Q: What does ML-DFT (r2SCAN) give for a single Ru ↔ Zr site swap in Zr$_2$GaNiRu$_2$ (P2$_1$, monoclinic) (charge: 0)?
A: The energy to exchange two nearby atoms is 2.26 eV.

Task: estimate the ML-DFT (r2SCAN) result for a single Ga ↔ Hf site swap in BiGaHfO$_6$ (P312, trigonal) (charge: 0).
Answer: energy to exchange two nearby atoms 0.45 eV